Predictions of a model fitted to DFT for known or invented materials (not calculations).

Rb4NaIr3O8 (R-3m)
functional: ML-HSE06
predicted band gap: 0.73 eV

Co2Ag (Pnma)
functional: ML-HSE06
predicted band gap: 0.00 eV

Ca2SiO4 (Fd-3m)
functional: ML-HSE06
predicted band gap: 4.64 eV

YScAsSe (R3m)
functional: ML-HSE06
predicted band gap: 0.00 eV